Machine-learning estimates, not calculations

Crystal  Symmetry  System  Method  Result
SiGe  F-43m  Pd migration by the interstitial mechanism, ordered zinc-blende, charge +1  ML-estimated r2SCAN  migration barrier 0.37 eV
tetragonal SrTiO3  -  Si(i) [+2]  surrogate r2SCAN  migration barrier 1.23 eV
monoclinic zirconia  -  diffusion of interstitial vanadium, triply positive  ML-predicted r2SCAN  migration barrier 2.35 eV
SnO2  P42/mnm  Fe(i) with charge +1, rutile  estimated r2SCAN  rate-limiting migration barrier 0.25 eV
ZnTe  -  S_Te–V_Te pair with charge 0, zinc-blende  surrogate HSE06  energy barrier for diffusion (excluding formation) 2 eV
fluorite-type CoSi2  -  Ti(Si) diffusing via V(Si)  ML-r2SCAN  migration enthalpy 1.96 eV